Estimates for ideal, clean interfaces

Pm-3m Cu3Au(100) on P63/mmc ZrNi3(10-10) by ML-r2SCAN+rVV10 => work of separation 3.9 J/m²
Pm-3n Nb3Pt(110) on Pm-3m YAg(100) by ML-r2SCAN+rVV10 => work of separation 4 J/m²
VIr3(100)/Ag(100) by ML-r2SCAN+rVV10 => work of separation 3.6 J/m²
TiAl3(112)/SiGe(110) by ML-r2SCAN+rVV10 (remark: this method failed a lab check: work of separation) => work of separation 2.4 J/m²
hexagonal CdS(10-10)/CsICl2(01-12) by ML-r2SCAN+rVV10 => work of separation 0.2 J/m²
F-43m ZnTe(100) on Pa-3 RuSe2(100) by ML-r2SCAN+rVV10 => work of separation 1 J/m²
ZrH2(101)/Nb3Al2C(110) by ML-r2SCAN+rVV10 => work of separation 2.5 J/m²
SrCaSn(001)/ZrCl2(0001) by ML-r2SCAN+rVV10 => work of separation 0.3 J/m²
VB(010)/Li2S(110) by ML-r2SCAN+rVV10 (remark: this method failed a lab check: work of separation) => work of separation 1.4 J/m²
Hf5Al3N(10-10)/Pb2O3(100) by ML-r2SCAN+rVV10 (remark: this method failed a lab check: work of separation) => work of separation 3.3 J/m²
Bi2O2S(110)/tetragonal PbTiO3(100) by ML-r2SCAN+rVV10 => work of separation 1 J/m²
NbIr3(110)/Pd3Te2(010) by ML-r2SCAN+rVV10 => work of separation 3.6 J/m²
HfRu(100)/AgScO2(0001) by ML-r2SCAN+rVV10 (remark: this method failed a lab check: work of separation) => work of separation 3.2 J/m²
P63/mcm Nb5N6(0001) on Fd-3m Pd13Te3(111) by ML-r2SCAN+rVV10 => work of separation 3 J/m²
Ar(110)/TlI(001) by ML-r2SCAN+rVV10 => work of separation 0.1 J/m²
ZrGe2(010)/BaO(100) by ML-r2SCAN+rVV10 (remark: this method failed a lab check: work of separation) => work of separation 1.9 J/m²
SnO(001)/Bi2O2Se(101) by ML-r2SCAN+rVV10 => work of separation 0.3 J/m²
Mo3Ge(110)/Nb5Ge3(110) by ML-r2SCAN+rVV10 => work of separation 4.9 J/m²
TaN(10-10) [P-6m2]/SnO2(110) by ML-r2SCAN+rVV10 (remark: this method failed a lab check: work of separation) => work of separation 1.3 J/m²
I-42d MgSiAs2(101) on I-42m Cu2CdSiTe4(001) by ML-r2SCAN+rVV10 => work of separation 0.8 J/m²
Pmmn Ag3Sn(001) on Fm-3m Au(100) by ML-r2SCAN+rVV10 => work of separation 2.1 J/m²
SrAg5(10-10)/Bi2Te2Se(0001) by ML-r2SCAN+rVV10 (remark: this method failed a lab check: work of separation) => work of separation 1 J/m²
Ti3AlC(111)/LiTl(111) by ML-r2SCAN+rVV10 => work of separation 2.2 J/m²
Al(100)/Ti3AlN(110) by ML-r2SCAN+rVV10 => work of separation 3.7 J/m²
Cu(001) on LiTaO3(11−20) (lithium niobate structure) by ML-r2SCAN+rVV10 (remark: this method failed a lab check: a work of adhesion's change between two substrates) => work of separation 1 J/m²
film of In(101) on GaN(11−20) by ML-r2SCAN+rVV10 (remark: this method failed its lab check) => work of separation 1.2 J/m²
CaCd2Sb2(01-11)/MgH2(110) by ML-r2SCAN+rVV10 => work of separation 0.4 J/m²
SrGa4(103)/MnIr(110) by ML-r2SCAN+rVV10 => work of separation 3 J/m²
CaTiO3(010)/PbI2(0001) [4H polytype] by ML-r2SCAN+rVV10 => work of separation 0.3 J/m²
CoAl(110) on SrMoO3(110) (cubic perovskite structure) by ML-r2SCAN+rVV10 (remark: this method has passed no lab check, and failed one on pairs that react) => work of separation 1.9 J/m²
P-6m2 NbN(10-11) on Cmcm ScSi(010) by ML-r2SCAN+rVV10 => work of separation 2.6 J/m²
Ta2GaC(0001)/Co2FeGa(111) by ML-r2SCAN+rVV10 => work of separation 5.5 J/m²